# Properties predicted by machine learning (not first-principles results)

Calculations on PtBaSi$_3$ [No. 107] with ML-PBEsol+SOC yield an electrical resistivity at 300 K of 25.1 μΩ·cm.

Calculations on Be2ZrTiO6 [R-3] with ML-r²SCAN yield a shear modulus μ of 108 GPa.

Calculations on an Al interstitial ($\mathrm{Al_{i}}$) in Al$_6$GaSb$_7$ [No. 146] with ML-r2SCAN+rVV10 with HSE06 band edges (remark: further charges may be stable) yield a donor level (1+/0) above E$_v$ of 1.54 eV.

With ML-GGA-PBEsol, we obtain for Ru$_2$Si$_3$ [No. 194] an electrical resistivity at 300 K of 24.2 μΩ·cm.

Calculations on Sb$_2$Se$_3$ (100)/4H SiC (11-20) with ML-r2SCAN+rVV10 with HSE06 band edges yield a band offset VBM(film) − VBM(substrate) of 0.62 eV.

Calculations on the junction between Ca$_x$Pb$_{1-x}$ZrO$_3$ (x = 0.5) and Y$_{0.5}$Bi$_{0.5}$Al$_{0.25}$Sc$_{0.75}$O$_3$ grown on KTaO$_3$(001) with an ML model of a dielectric-dependent hybrid+SOC (remark: this method failed a lab check) yield a band offset CBM(second layer) − CBM(first layer) of -0.36 eV.

Calculations on Ba10Rh2H7 [P-3m1] with ML-r²SCAN yield an estimated energy band gap of 0.00 eV.

With ML-r²SCAN, we obtain for the (100) Mg$_4$P$_6$N$_{12}$Se surface [No. 217] (from the bulk band edges) an IP of 6.36 eV.